Surrogate-model predictions

[ML-predicted r2SCAN+rVV10] P4/mmm MnIr(101) on Im-3m Ta(111): work per unit area to separate the interface into two free surfaces = 4.35 J m⁻²
[ML-predicted r2SCAN+rVV10] cubic Co(111)/rhombohedral CaCN2(01-12) stack (remark: this method failed a lab check: work of separation): work per unit area to separate the interface into two free surfaces = 0.76 J m⁻²
[ML-predicted r2SCAN+rVV10] monoclinic La2SiO5(10-1)/orthorhombic Sr3GeO(100) stack: work per unit area to separate the interface into two free surfaces = 0.89 J m⁻²
[ML-predicted r2SCAN+rVV10] rhombohedral KNdTe2(10-11)/tetragonal Th2N2Te(103) stack: work per unit area to separate the interface into two free surfaces = 0.67 J m⁻²
[ML-predicted r2SCAN+rVV10] trigonal MgO2H2(0001)/rhombohedral La4Ti3O12(01-12) stack: work per unit area to separate the interface into two free surfaces = 0.99 J m⁻²
[ML-predicted r2SCAN+rVV10] In(101) on Si-terminated W5Si3(110) (remark: this method has passed no lab check, and failed one on pairs that react): reversible work per unit area to separate the interface into two free surfaces = 1.46 J m⁻²
[ML-predicted r2SCAN+rVV10] orthorhombic CrB4(001)/cubic DyH2(111) stack: work per unit area to separate the interface into two free surfaces = 2.72 J m⁻²
[ML-predicted r2SCAN+rVV10] Fm-3m HoS(100) on Cmcm Hf3AlN(001): work per unit area to separate the interface into two free surfaces = 1.84 J m⁻²